These calculated values have been blurred a little, so none is exact

| crystal | space group | case | functional | remark | result |
|---|---|---|---|---|---|
| diamond cubic Si | Fd-3m | B on Si's site next to interstitial C | approximate HSE06 | - | complex binding energy (p-type limit, E_F = E_v, positive means attraction) 1.97 eV |
| ordered Hf₀.₅Zr₀.₅O₂ | #7 | Si replacing Hf complexed with an O self-interstitial, an ordered alloy | approximate HSE06 | - | complex binding energy (Si_Hf⁰ + Oᵢ²⁻ → (Si_Hf–Oᵢ)²⁻, positive means attraction) 0.65 eV |
| AlN (aluminum nitride) | - | Ga replacing Al complexed with Si replacing Al | approximate HSE06 | - | complex binding energy (neutral defects, positive means attraction) 0.06 eV |
| α-tin monoxide | #129 | Na replacing Sn complexed with Y replacing Sn | approximate HSE06 | - | complex binding energy (E_F = E_v + E_g/2, positive means attraction) 0.62 eV |
| zinc-blende GaAs | F-43m | C on As's site next to Cu on Ga's site | approximate HSE06 | - | complex binding energy (E_F = E_v + E_g/2, positive means attraction) -0.74 eV |
| Ge (germanium) | - | Si on a lattice site complexed with a Li interstitial | approximate HSE06 | - | complex binding energy (neutral defects, positive means attraction) 0.29 eV |
| α-quartz silica | - | Ga replacing Si complexed with Zr replacing Si | approximate HSE06 | - | complex binding energy (neutral defects, positive means attraction) 0.36 eV |
| monoclinic hafnium oxide | - | F replacing O complexed with Zr replacing Hf | approximate HSE06 | - | complex binding energy (F_O⁰ + Zr_Hf⁰ → (F_O–Zr_Hf)⁰, positive means attraction) 0.87 eV |
| 2H-MoS2 | P63/mmc | P on S's site next to a vacancy of Mo | approximate HSE06 | P_S–v_Mo(0) can rearrange into a lower defect; P_S–v_Mo can rearrange into a lower defect | complex binding energy (neutral defects, positive means attraction) 1.48 eV |
| h-BN | P63/mmc | C on N's site next to Mg on B's site | approximate HSE06 | C_N–Mg_B(-1) has rearranged away from the named sites | complex binding energy (C_N⁰ + Mg_B¹⁻ → (C_N–Mg_B)¹⁻, positive means attraction) 0.59 eV |
| cubic yttrium oxide | #206 | F replacing O complexed with Ge replacing Y | approximate HSE06 | - | complex binding energy (E_F = E_v + E_g/2, positive means attraction) 0.15 eV |
| β-silicon nitride | - | C replacing Si complexed with Hf replacing Si | approximate HSE06 | some electrons of C_Si–Hf_Si(-4) may be the host's own; C_Si–Hf_Si(-4) may not be converged; some electrons of Hf_Si(-2) may be the host's own | complex binding energy (C_Si²⁻ + Hf_Si²⁻ → (C_Si–Hf_Si)⁴⁻, positive means attraction) 1.52 eV |